Machine-learning estimates, not calculations

surrogate DFT-HSE06 run on ferroelectric orthorhombic HfO2, complex of an O self-interstitial and Al substituting for Hf (O_i–Al_Hf) finished: binding energy of the complex (energy released on pairing) for neutral defects = 1.07 eV